Surrogate-model predictions

Crystal, Symmetry, System, Functional, Remark, Transition level above valence band (-6/-7) [eV]
o-HfO₂, Pca2₁, magnesium–rhenium defect pair (Mg_{Hf}–Re_{Hf}), surrogate HSE06, shallow levels aren't counted, 5.89